| Compound | Symmetry | Theory | Remark | Result |
|---|---|---|---|---|
| ZnAl2Te3S | P1 | ML-r²SCAN | - | second-order elastic constant C44 33.7 GPa |
| MgLa/Ga2AsP (001) Schottky contact | - | ML-r2SCAN with HSE06 band edges | this method failed a lab check | p-type Schottky barrier 1.06 eV |